hexagonal TaSi$_{2}$(10-10) deposited on CrSi2-type TaGe$_{2}$(0001) was studied in ML-r²SCAN+rVV10 (remark: this method failed a lab check), where its work of separation equals 3.83 J/m2.

rhombohedral RbNdSe$_{2}$(0001) deposited on orthorhombic TiSi(110) was studied in ML-r²SCAN+rVV10 (remark: this method failed a lab check), where its work of separation equals 0.29 J/m2.

Within ML-r²SCAN+rVV10, cubic SrS(100) deposited on hexagonal ZnO(0001)A (remark: this method failed a lab check) is found to have a work of separation of 1.46 J/m2.

tetragonal Nb$_{3}$Si$_{2}$(100) deposited on cubic TaC(100) was studied in ML-r²SCAN+rVV10 (remark: this method failed a lab check), where its work of separation equals 3.03 J/m2.